Estimates only: a machine-learned model predicted what each named method would give, and no value below is a calculation or measurement. Some random noise has been added.

The table lists the ML-estimated r2SCAN+rVV10 work of separation after relaxation for a layer of Ni(111) on a substrate of LiTaO3(11-20) with 1.1e15 atoms/cm² of C sandwiched between them (remark: this method failed a lab check: a work of adhesion's change between two substrates) as 0.7 J m-2.
For the Ag(111)/baddeleyite-structured HfO2(001) junction incorporating B at 4.4 atoms per nm² (remark: this method failed a lab check: a work of adhesion's change between two substrates), the work of separation (relaxed separated slabs minus the joined interface, per unit area, with the impurity on its preferred side) at the ML-estimated r2SCAN+rVV10 level of theory is 0.8 J m-2.
The ML-estimated r2SCAN+rVV10 data give the interfacial work of separation for the Nb(110)/HfSi(210) interface after the addition of Zr impurities at 1.4e15 cm⁻² (remark: this method has passed no lab check, and failed one on pairs that react) as 3.17 J m-2.
The ML-estimated r2SCAN relaxed work of separation (impurity left on the energetically preferred surface) for the interface between Rh(111) and BeAl2O4(100) containing 5.2 O atoms per square nanometre (remark: not checked against measurements) is about 1.1 J m-2.
Based on ML-estimated r2SCAN, the relaxed work of separation for the Ru(0001)/Ti-terminated PbTiO3(100) interface after the addition of B at a coverage of 1/3 ML (remark: not checked against measurements) is estimated at 1.9 J m-2.
The entry for Pt(001) on Li2O(110) with 1.2e15 O atoms per square centimetre between them (remark: not checked against measurements) records the ML-estimated r2SCAN relaxed film-substrate work of separation as 1.25 J m-2.
With the ML-estimated r2SCAN+rVV10 functional, the relaxed interfacial work of separation for a layer of TiN(001) on a substrate of TiSi-terminated Ti5Si3(0001) with 7.7 atoms of F per square nanometre sandwiched between them (remark: this method has passed no lab check, and failed one on pairs that react) works out to 1.08 J m-2.
For a system consisting of the Pd(001)/NbN(001) interface with N at 2.1 atoms per nm² (remark: this method has passed no lab check, and failed one on pairs that react), the ML-estimated r2SCAN+rVV10 impurity-modified work of separation is 2.71 J m-2.
We consider Au(001) on ReB2(10-10) with 9.3 N atoms per square nanometre trapped beneath the film (remark: not checked against measurements), for which the ML-estimated r2SCAN impurity-modified work of separation is 0.5 J m-2.
With ML-estimated r2SCAN+rVV10, the work of separation for Pb(111)/baddeleyite-structured ZrO2(-111) with an amount of Ti equivalent to 1.42 ML between film and substrate (remark: this method failed a lab check: a work of adhesion's change between two substrates) is about 2.25 J m-2.
When the Mg(0001)/baddeleyite-structured HfO2(-111) interface with B at an areal density of 12.6 nm^-2 (remark: this method failed a lab check: a work of adhesion's change between two substrates) is treated with ML-estimated r2SCAN+rVV10, the film-substrate work of separation (including relaxation, with the impurity remaining on the surface where it is more stable) is about 1.1 J m-2.
